## Cu(001) deposited on SrO(001)
ML-r2SCAN+rVV10 with HSE06 band edges results
Schottky barrier to the conduction band: 2.20 eV